Estimates from a network trained on simulations for known or invented materials (not first-principles results)

Within ML-r²SCAN+rVV10 with HSE06 band edges, a ZrTe$_2$(0001) contact on AlInP$_2$(100) [zincblende (110)] (remark: this method failed a lab check) is found to have a Schottky barrier Φ$_n$ of 1.39 eV.
a V$_3$Ge(111) contact on RuGa$_2$(001) was studied in ML-r²SCAN+rVV10 with HSE06 band edges (remark: this method failed a lab check), where its Schottky barrier Φ$_n$ equals 0.79 eV.
P-3m1 Sb2Te(0001) on I-42d ZnGeP2(110) was studied in ML-r²SCAN+rVV10 with HSE06 band edges (remark: this method failed a lab check), where its Schottky barrier Φ$_n$ equals 1.18 eV.
a PtSe$_2$(0001) contact on rhombohedral Al$_2$O$_3$(01-12), fit 4 was studied in ML-r²SCAN+rVV10 with HSE06 band edges (remark: this method failed a lab check), where its Schottky barrier Φ$_n$ equals 4.98 eV.
Within ML-r²SCAN+rVV10 with HSE06 band edges, a PtSe$_2$(0001) contact on Hg$_3$S$_2$Cl$_2$(100) (remark: this method failed a lab check) is found to have a Schottky barrier Φ$_n$ of 1.01 eV.
an Au(110) contact on OsP$_2$(101), fit 2 was studied in ML-r²SCAN+rVV10 with HSE06 band edges (remark: this method failed a lab check), where its Schottky barrier Φ$_n$ equals 0.77 eV.
Within ML-r²SCAN+rVV10 with HSE06 band edges, an Al(111) contact on AlF$_3$(0001) (remark: this method failed a lab check) is found to have a Schottky barrier Φ$_n$ of 2.90 eV.
a CuS$_2$(100) contact on t-ZrO$_2$(100) was studied in ML-r²SCAN+rVV10 with HSE06 band edges (remark: this method failed a lab check), where its Schottky barrier Φ$_n$ equals 3.81 eV.
a Nb$_2$B$_3$(010) contact on InN(0001)A was studied in ML-r²SCAN+rVV10 with HSE06 band edges (remark: this method failed a lab check), where its Schottky barrier Φ$_n$ equals -0.65 eV.
a ScPt$_3$(100) contact on Er$_2$O$_2$Se(01-11) was studied in ML-r²SCAN+rVV10 with HSE06 band edges (remark: this method failed a lab check; 4f levels left out), where its Schottky barrier Φ$_n$ equals 1.61 eV.
a Mo$_2$N(100) contact on CuInTe$_2$(001) was studied in ML-r²SCAN+rVV10 with HSE06 band edges (remark: this method failed a lab check), where its Schottky barrier Φ$_n$ equals 0.73 eV.
Within ML-r²SCAN+rVV10 with HSE06 band edges, a Pb(100) contact on cubic La$_2$O$_3$(110) (remark: this method failed a lab check) is found to have a Schottky barrier Φ$_n$ of 1.75 eV.
a NbP(001) contact on SrMg$_2$N$_2$(0001) was studied in ML-r²SCAN+rVV10 with HSE06 band edges (remark: this method failed a lab check), where its Schottky barrier Φ$_n$ equals 1.04 eV.
Within ML-r²SCAN+rVV10 with HSE06 band edges, a Pm(0001) contact on NiO(100) (remark: this method failed a lab check; 4f levels left out) is found to have a Schottky barrier Φ$_n$ of 2.25 eV.
a Ti$_3$B$_4$(001) contact on Y$_2$O$_3$(110) was studied in ML-r²SCAN+rVV10 with HSE06 band edges (remark: this method failed a lab check), where its Schottky barrier Φ$_n$ equals 1.01 eV.
Within ML-r²SCAN+rVV10 with HSE06 band edges, a PdTe$_2$(0001) contact on BiGaO$_3$(001) (remark: this method failed a lab check) is found to have a Schottky barrier Φ$_n$ of 0.65 eV.
Pnma Cr3C2(101) on Pm-3m KHgF3(100) was studied in ML-r²SCAN+rVV10 with HSE06 band edges (remark: this method failed a lab check), where its Schottky barrier Φ$_n$ equals -0.12 eV.
Within ML-r²SCAN+rVV10 with HSE06 band edges, a Zr$_2$Si(211) contact on InF$_3$(10-14) (remark: this method failed a lab check) is found to have a Schottky barrier Φ$_n$ of 0.31 eV.
Within ML-r²SCAN+rVV10 with HSE06 band edges, P42/mnm MoO2(001) on P63/mmc CaIn2P2(10-10) (remark: this method failed a lab check) is found to have a Schottky barrier Φ$_n$ of 1.49 eV.
a Na(110) contact on LiI(110), fit 3 was studied in ML-r²SCAN+rVV10 with HSE06 band edges (remark: this method failed a lab check), where its Schottky barrier Φ$_n$ equals 1.41 eV.
Within ML-r²SCAN+rVV10 with HSE06 band edges, a Mo$_2$GaC(0001) contact on NaBr(100) (remark: this method failed a lab check) is found to have a Schottky barrier Φ$_n$ of 0.93 eV.
Within ML-r²SCAN+rVV10 with HSE06 band edges, I41md TaP(001) on P-4m2 InGaSb2(100) [zincblende (110)] (remark: this method failed a lab check) is found to have a Schottky barrier Φ$_n$ of 0.03 eV.
I4/mmm In(110) on I41/amd LuVO4(100) was studied in ML-r²SCAN+rVV10 with HSE06 band edges (remark: this method failed a lab check), where its Schottky barrier Φ$_n$ equals 0.33 eV.
Within ML-r²SCAN+rVV10 with HSE06 band edges, a Pd$_4$S(100) contact on FeS$_2$(100) (remark: this method failed a lab check) is found to have a Schottky barrier Φ$_n$ of 0.58 eV.
Within ML-r²SCAN+rVV10 with HSE06 band edges, an YPt$_2$(110) contact on InGaO$_3$(0001) (remark: this method failed a lab check) is found to have a Schottky barrier Φ$_n$ of -0.24 eV.
P63/mmc V2AlC(0001) on P4/nmm WO3(001), fit 2 was studied in ML-r²SCAN+rVV10 with HSE06 band edges (remark: this method failed a lab check), where its Schottky barrier Φ$_n$ equals -0.92 eV.
a hexagonal C(0001) contact on Ba$_2$Bi$_2$O$_5$(100) was studied in ML-r²SCAN+rVV10 with HSE06 band edges (remark: this method failed a lab check), where its Schottky barrier Φ$_n$ equals 1.50 eV.
an Au(111) contact on InAs(110) was studied in ML-r²SCAN+rVV10 with HSE06 band edges (remark: this method failed a lab check), where its Schottky barrier Φ$_n$ equals -0.29 eV.
Pmmn Cu3Ge(100) on Pnma P2O5(100) was studied in ML-r²SCAN+rVV10 with HSE06 band edges (remark: this method failed a lab check), where its Schottky barrier Φ$_n$ equals 1.03 eV.
a Ta$_5$Si$_3$(110) contact on rhombohedral LaAlO$_3$(0001), fit 3 was studied in ML-r²SCAN+rVV10 with HSE06 band edges (remark: this method failed a lab check), where its Schottky barrier Φ$_n$ equals 0.90 eV.
an Al(110) contact on Ba$_3$V$_2$O$_8$(0001) was studied in ML-r²SCAN+rVV10 with HSE06 band edges (remark: this method failed a lab check), where its Schottky barrier Φ$_n$ equals 0.64 eV.
Within ML-r²SCAN+rVV10 with HSE06 band edges, a Mo$_3$Si(110) contact on Ba$_3$P$_2$O$_8$(0001) (remark: this method failed a lab check) is found to have a Schottky barrier Φ$_n$ of 2.30 eV.